Read every value below as a machine-learned estimate of what the stated method would give, not as a calculation or measurement. Some random noise has been added.

Going by estimated r2SCAN+rVV10, the relaxed work of adhesion for an interface holding 12.8 atoms of O per square nanometre between Sn(100) and scheelite-type HfGeO4(001) (remark: this method failed a lab check: a work of adhesion's change between two substrates) should be 0.9 J/m².
For the interfacial dopant segregation energy of a substitutional Bi atom at the interface between Nb3Sn (relaxed from COD 1523423) and Si(001) (remark: an idealized interface), estimated r2SCAN yields about -1.63 eV.
Result for Ge with the C_Ge substitutional defect sitting right next to interstitial Co, estimated HSE06 level, pair binding energy (energy of the isolated neutral defects minus that of the neutral pair): 0.8 eV.
Here the separation energy per unit area (after relaxation, impurity kept on the side that minimizes the energy) for Ir(001) deposited over Al at a coverage of 0.33 ML on baddeleyite-type ZrO2(-111) (remark: this method failed a lab check: a work of adhesion's change between two substrates) is given by estimated r2SCAN+rVV10 as about 1.98 J/m2.
The estimated r2SCAN+rVV10 prediction for the relaxed work of adhesion of the Au(111)/TiN(110) (rock salt structure) boundary decorated with S at 2.0 atoms per nm² (remark: this method has passed no lab check, and failed one on pairs that react) is about 1.3 J/m².
The estimated HSE06 functional places the complex binding energy (sum of the two neutral formation energies minus that of the neutral pair) for Cd occupying one W site in the first coordination shell of an extra O atom between lattice sites in bulk 2H-WS2 at 1.1 eV.
For the pair stabilization energy (energy saved by combining two neutral defects into a neutral complex) of a defect pair in ZrO2 (P21/c) with a single F atom replacing O next to one Zn atom in an interstitial position, estimated HSE06 yields about -0.2 eV.
We report the estimated r2SCAN film-substrate work of separation (including relaxation, with the impurity remaining on the surface where it is more stable) for BaF2(110) (fluorite structure) covered first with C at 3.7 atoms per nm² and then with Nb(110) (remark: not checked against measurements) as 0.5 J/m².
According to estimated HSE06, the binding energy (neutral pair relative to its separate neutral parts, positive if bound) for Nb on the Ge sublattice and the Na interstitial on neighbouring sites in SiGe, ordered as zinc blende (the real alloy is random) equals 0.8 eV.
If estimated HSE06 is used for the first-neighbour pair formed by the Ru_i defect and the Sc-on-Si substitution in silicon (remark: all defects neutral), the resulting pairwise binding energy is 2.84 eV.
In this work, the segregation energy (best interface site versus semiconductor bulk, negative values favour pile-up) for the Fe interstitial at the interface of IrSi on Si(110) (remark: an idealized interface) at the estimated r2SCAN level is -1.9 eV.
For a complex of one vacancy and one Sb and one Be on adjoining lattice sites in germanium (remark: all defects neutral), the estimated HSE06 total cluster binding energy is 2.3 eV.
With estimated HSE06, the pair binding energy for the nearest-neighbour configuration of the N monovacancy and the Ta interstitial in AlN (remark: all defects neutral) is 3.27 eV.
Based on estimated r2SCAN, the minimum segregation energy (interface minus semiconductor interior, at the most favourable site) for the ScP/Si(001) heterointerface hosting an extra Ta atom between lattice sites (remark: an idealized interface) is estimated at about -0.5 eV.
